Learned estimates of DFT results for known or invented materials (not calculations).

Task: estimate the ML-DFT (r2SCAN) result for Ca$_{6}$Ni$_{2}$Sc (No. 71).
Answer: imaginary part of the interband dielectric function at 1.25 eV 21